Formula; Theory; Remark; Electron barrier [eV]
YPt2(111)/YOF(0001) Schottky contact; ML-r2SCAN+rVV10 with HSE06 band edges; this method failed a lab check; 2.04
NdHg(110)/cubic HfO2(110) Schottky contact; ML-r2SCAN+rVV10 with HSE06 band edges; "this method failed a lab check; 4f levels left out"; 0.97